Predictions of a model fitted to DFT for possibly hypothetical materials:

* Dy2CrNi2SnO9 (P63, hexagonal): ML-r2SCAN+U elastic modulus 202 GPa